formula, symmetry, method, estimated band gap [eV]
ZnVO₄, "Imma, orthorhombic", ML-GW (G0W0 from r2SCAN), 2.9
CuAs₄S₃Br, "Im3̄, cubic", ML-HSE06, 2.1